# Output of a DFT surrogate for materials that may not exist (not first-principles results)

With ML-DFT-r2SCAN, we obtain for amorphous zirconia with a crystalline GaAlC2 overlayer, with 2 interfacial O atoms per nm² (remark: a learned potential made the glass) an unrelaxed W_ad of 3.57 J m-2. Calculations on Ca2PdInO6 (space group P1, #1) with ML-DFT-r2SCAN yield a plasma frequency of 0.72 eV. With ML-HSE06 with spin–orbit coupling, we obtain for the InxGa1−xAs (x = 0.0625)/AlxGa1−xAs (x = 0.1875) heterojunction (substrate: In0.0625Al0.9375As(001)) (remark: this method failed a lab check) a ΔE_v (In0.0625Ga0.9375As relative to Al0.1875Ga0.8125As) of 0.11 eV. With ML-r²SCAN+rVV10, we obtain for MgAl2Se4 (space group P21/c, #14) a G of 18.1 GPa. Calculations on a Nb_Ti center in Al4TiO8 (space group C2/m, #12) (in the growth that favours it most) with ML-r²SCAN with HSE06 band edges (remark: further charges may be stable) yield an E_form (E_F at midgap) of -0.58 eV. Calculations on Ag2Th2N2TeSe (space group P1, #1) with ML-r²SCANh yield a low-frequency dielectric constant of 21.1. Calculations on ZnTa2O6 (space group P4/n) with ML-DFT-HSE06 yield a high-frequency dielectric constant of 4.58. Calculations on Lu2TeS2 (space group R3m, #160) with ML-r²SCAN+rVV10 yield a low-frequency dielectric constant of 13.5. Calculations on amorphous Si10Se42S48 with ML-r²SCAN+rVV10 (remark: a learned potential made the glass) yield a formation energy of -0.09 eV atom⁻¹. Calculations on BaAg2ZnF8 (space group P-1) with ML-DFT-r2SCAN yield an electron band mass of 15.1 mₑ. Calculations on MnCr7Ag7Mo (space group P-42m, #111) with ML-DFT-r2SCAN yield a plasma frequency of 2.97 eV. Calculations on Cr3Ga on Si(001), with segregated Er with ML-DFT-r2SCAN yield an areal energy density of the interface of 0.90 J m-2. Calculations on BaNiUS3 (space group Cmcm) with ML-HSEsol yield a low-frequency dielectric constant of 17.4. With ML-DFT-r2SCAN, we obtain for the (011) face of VNi2 (space group Immm, #71) a vacuum work function of 4.87 eV. With ML-DFT-r2SCAN, we obtain for the Al(Ta) alloy at 800 K a Gibbs free energy of grain boundary segregation of -0.31 eV. Calculations on the (001) face of K4Na7AgH12O12 (space group P21/m, #11) (from the bulk band edges) with ML-DFT-HSE06 yield an IP of 4.53 eV. With ML-DFT-r2SCAN, we obtain for the (0001) face of BeMgPt2Ga2 (space group P-3m1, #164) a vacuum work function of 3.85 eV. With ML-r²SCAN+rVV10, we obtain for indium phosphide (110) deposited on yttrium orthosilicate (11-1) (remark: this method failed a lab check) an ideal work of separation of 0.79 J m-2. With ML-r²SCAN+rVV10 with HSE06 band edges, we obtain for a zirconium disilicide (010)/trigonal germanium dioxide (10-11) Schottky contact (remark: this method failed a lab check) an n-SBH of 0.40 eV. Calculations on amorphous Si64La18Hf18 oxide with ML-r²SCAN+rVV10 (remark: a learned potential made the glass) yield a mass density (ρ) of 4.25 g cm⁻³. Calculations on the (001) face of Ti4OLa4 (space group I4/m, #87) with ML-DFT-r2SCAN yield a vacuum work function of 2.69 eV. Calculations on GaCo3BO6 (space group P43, #78) with ML-r²SCAN+U yield an effective mass of a hole (m*_h) of 9.0 mₑ. Calculations on Cs3K2Rb4Ag9As6 (space group C2/m, #12) with ML-r²SCAN+rVV10 yield a bulk modulus B_0 of 22.7 GPa. With ML-r²SCAN+rVV10, we obtain for OsC4O4Cl2 (space group C2/c) an effective mass of a hole (m*_h) of 14.5 mₑ.